Approximate values: calculated results with some random noise added.

What does approximate hybrid DFT (HSE06) give for the binding energy (positive if they attract) (Fermi level at the conduction band's bottom) of the (F(O) + Na(Sn)) complex in alpha-SnO (P4/nmm)? 0.44 eV.
Method: approximate hybrid DFT (HSE06); property: binding energy (positive if they attract) (between neutral defects); structure: the (Sc(Al) + Vac(Al)) complex in AlN (remark: Sc_Al–v_Al can rearrange into a lower defect; v_Al can rearrange into a lower defect); value: about 0.10 eV.
In this work, the electron barrier from the lower sheet into the upper for a vertical SnS/HfS2 heterostructure of monolayers at the approximate r²SCAN+rVV10 with HSE06 band edges level is about 1.53 eV.
[approximate hybrid DFT (HSE06)] The binding energy (positive if they attract) (Fermi level at mid-gap) for the (Ga(Hf) + Y(Zr)) complex in ordered Hf0.5Zr0.5O2 (Pc, alloy with ordered site occupancy) is 0.0 eV.
Within approximate DFT (r2SCAN), the segregation energy (from the interior of In0.5Ga0.5As) for Cd substituting for Al, Ga or In at the In0.5Al0.5As/In0.5Ga0.5As(001) interface (0.72·10¹⁴ at./cm²) comes to 0.0 eV.
